ML-HSE gives P on S's site in RbAg3S2 (C2/m) (remark: further charges may be stable) a (0/1-) CTL above the VBM of 0.56 eV.